Estimated by a model fitted to DFT

| Formula | Method | Work of separation [J m⁻²] |
|---|---|---|
| Pm-3m MgAg(110) on P-6m2 LiPd(10-11) | surrogate r2SCAN+rVV10 | 2.1 |